Estimates, from a fitted model

For each compound: ML-estimated room-temperature thermal conductivity [W/(m K)]; ML-estimated formation energy [eV/atom]; ML-estimated shear modulus [GPa]
Cd<sub>0.09</sub>Pb<sub>0.91</sub>S = 0.88, -0.51, 26.4
Rb4Sm6Te9S2 = 0.85, -1.69, 17.6
Be<sub>0.05</sub>Ca<sub>0.95</sub>Al<sub>4</sub>O<sub>7</sub> = 5.6, -3.48, 51
Pr4PBrO8 (Pmn21) = 1.50, -3.46, 46.8
ZnVO<sub>2</sub> = 6.4, -2.07, 78
CuNi<sub>0.96</sub>Sn<sub>1.04</sub>S<sub>4</sub> = 1.57, -0.50, 30.7
Si<sub>0.96</sub>Ge<sub>0.04</sub>O<sub>2</sub> = 4.91, -3.10, 43.6
ScCoBi (F-43m, no. 216) = 4.57, -0.50, 48.4